Ag3VSe3S (R3m), Sn on V's site, in the growth that favours it most | ML-r2SCAN+rVV10 with HSE06 band edges (remark: further charges may be stable) | formation energy with the Fermi level at midgap 0.8 eV
Ba₇Zr(BO₃)₆ (No. 148), substitutional Ti on the Zr site (Ti_Zr), in the growth that favours it most | ML-r2SCAN with HSE06 band edges (remark: further charges may be stable) | formation energy with the Fermi level at midgap 0.0 eV
La2WO6 (I41/acd), Cl on O's site, in the growth that favours it most | ML-r2SCAN with HSE06 band edges (remark: further charges may be stable) | formation energy with the Fermi level at midgap 1.0 eV
HfO₂ (No. 29), Ag in an interstitial position (Agᵢ) | an ML model of the study of a defect (r2SCAN, against HSE06's band edges) (remark: further charges may be stable) | E_form (mid-gap Fermi level, growth conditions favoring the defect) 6.0 eV
P₂TeS₂ (No. 12), P-site vacancy (V_P), in the growth that favours it most | ML-r2SCAN+rVV10 with HSE06 band edges (remark: further charges may be stable) | formation energy with the Fermi level at midgap 0.5 eV
WMoSe₄ (No. 187), substitutional P on the Se site (P_Se), in the growth that favours it most | ML-r2SCAN+rVV10 with HSE06 band edges (remark: further charges may be stable) | formation energy with the Fermi level at midgap 0.6 eV
TlNi₂TaS₄ (No. 40), substitutional Hf on the Ta site (Hf_Ta) | an ML model of the study of a defect (r2SCAN, against HSE06's band edges, with one trapped carrier's self-interaction removed) (remark: further charges may be stable) | E_form (mid-gap Fermi level, growth conditions favoring the defect) 0.6 eV
NaRhO₂ (No. 166), O self-interstitial (Oᵢ), in the growth that favours it most | ML-r2SCAN with HSE06 band edges (remark: further charges may be stable) | formation energy with the Fermi level at midgap 2.5 eV
Tl₂Ge₂O₇ (No. 12), H in an interstitial position (Hᵢ) | an ML model of the study of a defect (r2SCAN, against HSE06's band edges) (remark: further charges may be stable) | E_form (mid-gap Fermi level, growth conditions favoring the defect) -0.6 eV
CuHfO₃ (No. 62), Hf self-interstitial (Hfᵢ), in the growth that favours it most | ML-r2SCAN with HSE06 band edges (remark: further charges may be stable) | formation energy with the Fermi level at midgap 5.4 eV
CuAlS₂ (No. 115), substitutional Cl on the S site (Cl_S), in the growth that favours it most | ML-r2SCAN with HSE06 band edges (remark: further charges may be stable) | formation energy with the Fermi level at midgap 1.4 eV
Ba₂CaO₃ (No. 15), O self-interstitial (Oᵢ) | an ML model of the study of a defect (r2SCAN, against HSE06's band edges) (remark: further charges may be stable) | E_form (mid-gap Fermi level, growth conditions favoring the defect) 0.7 eV
cuspidine (Ca₄Si₂O₇F₂), substitutional Mg on the Ca site (Mg_Ca), in the growth that favours it most | ML-r2SCAN with HSE06 band edges (remark: further charges may be stable) | formation energy with the Fermi level at midgap 0.5 eV
C₁₄H₁₂ClNO (No. 7), C-site vacancy (V_C), in the growth that favours it most | ML-r2SCAN with HSE06 band edges (remark: further charges may be stable) | formation energy with the Fermi level at midgap 0.5 eV
KNa₂P₃O₉ (No. 2), substitutional N on the O site (N_O), in the growth that favours it most | ML-r2SCAN with HSE06 band edges (remark: further charges may be stable) | formation energy with the Fermi level at midgap 0.9 eV
Be₂GeON₂ (No. 5), substitutional S on the N site (S_N), in the growth that favours it most | ML-r2SCAN with HSE06 band edges (remark: further charges may be stable) | formation energy with the Fermi level at midgap 3.0 eV
CaYCuTeSe₂ (No. 63), substitutional Sr on the Ca site (Sr_Ca), in the growth that favours it most | ML-r2SCAN+rVV10 with HSE06 band edges (remark: further charges may be stable) | formation energy with the Fermi level at midgap 0.1 eV
Sb4Te3S3 (Pmc21), Ho on Sb's site | an ML model of the study of a defect (r2SCAN+rVV10, against HSE06's band edges) (remark: further charges may be stable) | E_form (mid-gap Fermi level, growth conditions favoring the defect) 0.4 eV
In6WO12 (R-3), interstitial P | an ML model of the study of a defect (r2SCAN, against HSE06's band edges) (remark: further charges may be stable) | E_form (mid-gap Fermi level, growth conditions favoring the defect) -1.0 eV
Pr₃Al₅O₁₂ (No. 230), Al-site vacancy (V_Al), in the growth that favours it most | ML-r2SCAN with HSE06 band edges (remark: further charges may be stable) | formation energy with the Fermi level at midgap 3.0 eV
CdH2P2O7 (C2/c), interstitial O, in the growth that favours it most | ML-r2SCAN with HSE06 band edges (remark: further charges may be stable) | formation energy with the Fermi level at midgap 2.6 eV
Pb₄Se₃S (No. 12), substitutional Tl on the Pb site (Tl_Pb), in the growth that favours it most | ML-r2SCAN+rVV10 with HSE06 band edges (remark: further charges may be stable) | formation energy with the Fermi level at midgap -0.2 eV
BaSr₄Au₂O₈ (No. 139), substitutional K on the Ba site (K_Ba), in the growth that favours it most | ML-r2SCAN with HSE06 band edges (remark: further charges may be stable) | formation energy with the Fermi level at midgap 0.0 eV
Ca₃In₂Hf₃O₁₂ (No. 230), Hf-on-In antisite (Hf_In), in the growth that favours it most | ML-r2SCAN with HSE06 band edges (remark: further charges may be stable) | formation energy with the Fermi level at midgap -1.1 eV